Approximate values from a learned model (not simulated directly).

Compound & Space group & System & Functional & Remark & Result \\
\hline
NbSnF$_{6}$ & C2/m & - & ML-r²SCAN and HSE06 & - & low-frequency dielectric constant 19.1 \\
a-Si$_{0.52}$Ba$_{0.33}$Ti$_{0.15}$O$_{x}$ & - & - & ML-r²SCAN with HSE06's shift & a learned potential made the glass; this method failed a lab check & predicted Tauc gap 4.57 eV \\
Co$_{4}$Zr$_{9}$S$_{3}$ & P6$_{3}$/mmc & Co_Zr + Zr_Co antisite pair, charge: 0 & ML-DFT (r2SCAN) & - & formation energy of a pair of neighbouring anti-site defects 2.25 eV \\
AlCdMgLiTe$_{4}$ & I$\bar{4}$ & (211) slab & ML-r²SCAN+rVV10 & - & surface formation energy 0.53 J m⁻² \\